Learned estimates of DFT results for possibly hypothetical materials (not simulated directly)

Compound	Functional	Remark	Work of separation W_sep without relaxation [J/m2]
Ru3Rh/a-Al2O3	ML-r²SCAN	a learned potential made the glass	1.54